# Properties predicted by machine learning for materials that may not exist (not first-principles results)

N3SbSr2 (space group Cmc21, no. 36), native N interstitial (N(i)) | ML-r²SCAN with HSE06 band edges (remark: further charges may be stable) | acceptor ionization energy (0/1-): 1.8 eV
MoP4Si2 (space group R3m, no. 160), P-site vacancy (VP) | ML-DD-RSH-CAM (remark: further charges may be stable) | acceptor ionization energy (0/1-): 0.5 eV
Ca2GaS5Sc (space group Cmc21, no. 36), F on the S site (FS) | ML-HSE (remark: further charges may be stable) | acceptor ionization energy (0/1-): 3.0 eV
Al2BaO14P4 (space group P-1, no. 2), C on the O site (CO) | ML-r²SCAN with HSE06 band edges (remark: further charges may be stable) | acceptor ionization energy (0/1-): 4.1 eV
BeMg15S16 (space group I-43m, no. 217), N on the Be site (NBe) | ML-HSE (remark: further charges may be stable) | acceptor ionization energy (0/1-): 2.5 eV
CaCe4K8O16Sr3 (space group C2/c, no. 15), O-site vacancy (VO) | ML-DD-RSH-CAM (remark: further charges may be stable) | acceptor ionization energy (0/1-): 5.4 eV
ScAl7C2O8 (space group Pm), Al on C's site | ML-HSE (remark: further charges may be stable) | acceptor ionization energy (0/1-): 3.6 eV
Ba2OTe (space group P4/nmm, no. 129), K on the Ba site (KBa) | ML-r²SCAN+rVV10 with HSE06 band edges (remark: further charges may be stable) | acceptor ionization energy (0/1-): 0.3 eV